Estimated by a model fitted to DFT

| Formula | Space group | System | Functional | Remark | Result |
|---|---|---|---|---|---|
| Ga2O3 | C2/m | vanadium migration by the interstitial mechanism, β-phase, charge +2 | ML-DFT (r2SCAN) | - | migration barrier 0.96 eV |
| corundum alumina | - | Pd_i migration, 4+ charge state | surrogate hybrid DFT (HSE06) | - | migration barrier 4.23 eV |
| 4H-SiC | P63mc | Al on Si's site next to Zn on Si's site | ML-predicted hybrid DFT (HSE06) | shallow levels aren't counted | (0/−) CTL below the CBM 2.78 eV |
| gallium nitride | - | yttrium-cobalt pair (Y_Ga–Co_i) | estimated hybrid DFT (HSE06) | - | binding energy Eb (isolated defects minus complex) for (Y_Ga-Co_i)^3+ formed from Y_Ga^0 + Co_i^3+ 0.22 eV |
| monoclinic hafnium oxide | - | beryllium-calcium pair (Be_Hf–Ca_Hf) | ML-estimated hybrid DFT (HSE06) | - | binding energy Eb (isolated defects minus complex) for (Be_Hf-Ca_Hf)^- formed from Be_Hf^- + Ca_Hf^0 1.77 eV |
| α-quartz silica | - | magnesium-vacancy pair (Mg_Si–V_Si) | ML-predicted hybrid DFT (HSE06) | - | binding energy Eb (isolated defects minus complex) for Fermi energy at the conduction band edge -4.6 eV |
| magnesium oxide | - | hafnium-lithium pair (Hf_Mg–Li_i) | ML-estimated hybrid DFT (HSE06) | - | binding energy Eb (isolated defects minus complex) for (Hf_Mg-Li_i)^0 formed from Hf_Mg^0 + Li_i^+ + e⁻ 0.55 eV |
| zinc telluride | - | fluorine-beryllium pair (F_Te–Be_i) | ML-estimated hybrid DFT (HSE06) | shallow levels aren't counted | (3+/+) CTL above the VBM 0.62 eV |
| α-quartz germanium dioxide | P3_121 | hafnium-magnesium pair (Hf_Ge–Mg_Ge) | surrogate hybrid DFT (HSE06) | - | binding energy Eb (isolated defects minus complex) for (Hf_Ge-Mg_Ge)^2- formed from Hf_Ge^0 + Mg_Ge^2- 0.18 eV |
| monoclinic ZrO2 | P21/c | Ga on O's site next to Ga on Zr's site | ML-predicted hybrid DFT (HSE06) | shallow levels aren't counted | (4+/2+) CTL above the VBM 2.12 eV |
| zircon-type ZrSiO4 | - | C_i migration, 2- charge state | ML-DFT (r2SCAN) | - | migration barrier 1.29 eV |
| rutile titanium dioxide | - | Ru_i migration, 3+ charge state | ML-estimated DFT (r2SCAN) | - | migration barrier 2.11 eV |
| ordered Hf0.5Zr0.5O2 | Pc | germanium-cobalt pair (Ge_Zr–Co_i), ordered alloy | ML-hybrid DFT (HSE06) | - | binding energy Eb (isolated defects minus complex) for Fermi energy at mid-gap 0.56 eV |
| indium phosphide | - | gallium-nitrogen pair (Ga_P–N_P) | surrogate hybrid DFT (HSE06) | shallow levels aren't counted | (+/0) CTL above the VBM 0.54 eV |
| antiferrodistortive strontium titanate | - | calcium-vacancy pair (Ca_Ti–V_Sr) | ML-predicted hybrid DFT (HSE06) | shallow levels aren't counted | (0/2−) CTL above the VBM 0.77 eV |
| wurtzite BeO | P63mc | B on Be's site next to Mo on Be's site | surrogate hybrid DFT (HSE06) | - | binding energy Eb (isolated defects minus complex) for Fermi energy at mid-gap -0.26 eV |